Values estimated by a neural network for known or invented materials (not first-principles results)

formula & space group & functional & ε″ (interband, 5 eV) \\
\hline
AlHfZn & No. 65 & ML-DFT (r2SCAN) & 11.3 \\
AuIn₂Te₄ & No. 82 & ML-r²SCAN+rVV10 & 8.44 \\
In₄IrSe & No. 140 & ML-DFT (r2SCAN) & 8.8 \\
Ti4Cu2O & Fd-3m & ML-DFT (r2SCAN) & 7.77 \\
Co₂RhSc & No. 139 & ML-DFT (r2SCAN) & 8.9 \\
Pd₆SrW & No. 123 & ML-DFT (r2SCAN) & 6.82 \\
Ba₅Pd₄Sn & No. 123 & ML-DFT (r2SCAN) & 4.50 \\
Au₆Ba₂RhSi & No. 166 & ML-DFT (r2SCAN) & 5.19 \\